* trigonal Y2CoCuC in P-31m: ML-r2SCAN meta-GGA formation energy -0.27 eV/atom